Within ML-r2SCAN+rVV10, melt-quenched amorphous 62.1GeO2-22.8In2O3-15.2Al2O3 (mol%) (remark: a learned potential made the glass) is found to have a formation energy of -2.05 eV/atom.

Within ML-r2SCAN+rVV10, melt-quenched amorphous B55C45 (ρ = 2.255 g/cm³) (remark: a learned potential made the glass) is found to have a formation energy of 0.37 eV/atom.